formula, space group, theory, predicted E_gap [eV]
Ca2 Ga4 Hf3 Pd1, "F222, no. 22", ML-DFT-r2SCAN, 0.00
Ba2 F2 Fe1 S3, "Pnma, no. 62", ML-DFT-r2SCAN, 0.37